Output of a DFT surrogate for possibly hypothetical materials:

[ML-PBE0, of the electrons alone, at long wavelengths] KEr2W2O8(AsO4) (C2/c): birefringence = 0.048
[ML-r²SCAN, of the electrons alone, at long wavelengths] Ta4CdHg3Se14 (Cmcm): birefringence = 0.313
[ML-hybrid DFT (HSE06)] Mg6Ge2Si (Immm): birefringence = 0.006
[ML-HSEsol, of the electrons alone, at long wavelengths] Cs8Au4HCl3 (R-3m): birefringence = 0.018
[ML-DFT (r2SCAN)] SrGa2GeS6 (P1): birefringence = 0.080
[ML-HSE06, on the structure from r²SCAN+U, of the electrons alone, at long wavelengths] ZnCo3B4O10 (P1): birefringence = 0.079
[ML-DFT (r2SCAN)] HfSc2Pd4Sb4 (I-42m): birefringence = 0.027
[ML-r²SCANh, of the electrons alone, at long wavelengths] ordered Mg0.5Cd0.5Te (I-42d): birefringence = 0.008
[ML-hybrid DFT (HSE06)] Cs2BaMo2O8 (R-3m): birefringence = 0.014
[ML-hybrid DFT (HSE06)] Mg2SeS (R3): birefringence = 0.004
[ML-hybrid DFT (HSE06)] Sr4Al3GaP4O4 (P-1): birefringence = 0.273
[ML-HSE06, of the electrons alone, at long wavelengths] LiTa2O5 (C2/m): birefringence = 0.406
[ML-hybrid DFT (HSE06)] AsSbF8 (P21/m): birefringence = 0.059
[ML-hybrid DFT (HSE06)] Ti10V14SiO49 (Pa-3): birefringence = 0.009
[ML-r²SCAN and r²SCAN+rVV10] Ga2SnMo2O11 (P-1): birefringence = 0.099
[ML-hybrid DFT (HSE06)] CsRbLa2Si2Te8 (P21/m): birefringence = 0.194
[ML-DFT (r2SCAN)] CaZr(AsO4)2 (I-4m2): birefringence = 0.149
[ML-r²SCAN+rVV10 and HSE06] BiCO3 (R-3m): birefringence = 0.363
[ML-hybrid DFT (HSE06)] calcium pyroniobate (Fd-3m): birefringence = 0.000
[ML-hybrid DFT (HSE06)] Cd3O2(SO4) (P-1): birefringence = 0.047
[ML-r²SCANh, of the electrons alone, at long wavelengths] BaMg6Mn8SnO24 (Cm): birefringence = 0.317
[ML-hybrid DFT (HSE06)] Na3Mn2US6 (C2/m): birefringence = 0.471
[ML-r²SCAN and r²SCAN+rVV10] SnHgTe2S3 (P-1): birefringence = 0.803
[ML-hybrid DFT (HSE06)] KZn2(BO3)I2 (R32): birefringence = 0.058
[ML-hybrid DFT (HSE06)] K2O2H2SeCl4 (Cmc21): birefringence = 0.184
[ML-HSE06, on the structure from r²SCAN+U, of the electrons alone, at long wavelengths] Li5Fe3As2O10 (P1): birefringence = 0.120
[ML-r²SCAN0, of the electrons alone, at long wavelengths] Rb3CsBe2F8 (P-3m1): birefringence = 0.004
[ML-r²SCAN and HSE06] Er2Cu(SeO4)2(TeO3)2 (P-1): birefringence = 0.117
[ML-hybrid DFT (HSE06)] BaSi4N6 (P3121): birefringence = 0.018
[ML-DFT (r2SCAN)] Zr3TeO8 (P21): birefringence = 0.121
[ML-r²SCAN, of the electrons alone, at long wavelengths] C19H15NO3S (P-1): birefringence = 0.398
[ML-r²SCAN, of the electrons alone, at long wavelengths] BaVO2(PO4) (P21/c): birefringence = 0.114